Approximate values from a learned model (not simulated directly):

ML-r²SCAN predicts that Nd3Bi5O12 (I-43m) has an ε∞ of 4.79.
ML-HSE predicts that monoclinic RbInS2 (C2/c) has an ε∞ of 3.95.
ML-r²SCAN gives monoclinic Na2CaSn2O6 (P21/c) an ε∞ of 3.32.
ML-r²SCAN predicts that orthorhombic KTaO3 (potassium metatantalate) (P212121) has an ε∞ of 3.89.